Surrogate-model predictions

## fcc Pt (110) with a rhombohedral PtTe (0001) overlayer
surrogate r2SCAN+rVV10 results
work of separation: 2.22 J/m²

## cubic NbC (100) with a C15 NdMg2 (111) overlayer
surrogate r2SCAN+rVV10 results
work of separation: 2.15 J/m²

## cubic Li2Te (111) with a CsCl-type NdHg (100) overlayer
surrogate r2SCAN+rVV10 results
remark: this method failed a lab check: work of separation
work of separation: 0.9 J/m²

## cubic BeSe (110) with a pyrochlore Bi2Ru2O7 (110) overlayer
surrogate r2SCAN+rVV10 results
remark: this method failed a lab check: work of separation
work of separation: 1.7 J/m²

## Cu (001)/BaO-terminated BaTiO3 (001) (cubic perovskite type) interface
surrogate r2SCAN+rVV10 results
remark: this method failed a lab check: a work of adhesion's change between two substrates
work of separation: 0.68 J/m²

## rock-salt NaI (100) with a bcc Cs (110) overlayer
surrogate r2SCAN+rVV10 results
remark: this method failed a lab check: work of separation
work of separation: 0.25 J/m²

## TiO2 (100) [P42/mnm] with a tetragonal CuAu (101) overlayer
surrogate r2SCAN+rVV10 results
remark: this method failed a lab check: work of separation
work of separation: 1.09 J/m²

## NaTl-type LiGa (110) with an orthorhombic Co2Si (001) overlayer
surrogate r2SCAN+rVV10 results
work of separation: 2.65 J/m²

## hexagonal LaCu2 (0001) with a trigonal Ta2C (10-10) overlayer
surrogate r2SCAN+rVV10 results
work of separation: 4 J/m²

## WC-type MoP (0001) with a fcc Pt (111) overlayer
surrogate r2SCAN+rVV10 results
work of separation: 5.43 J/m²

## rhombohedral RbNdS2 (0001) with a cubic YZn (110) overlayer
surrogate r2SCAN+rVV10 results
remark: this method failed a lab check: work of separation
work of separation: 0.26 J/m²

## hexagonal Pt2Ge (10-10) with a bcc K (110) overlayer
surrogate r2SCAN+rVV10 results
work of separation: 1.38 J/m²